Estimates, from a fitted model

Each compound, then its ML-estimated refractive index
Tb0.1Eu0.9Cl3 (P63/m), 1.94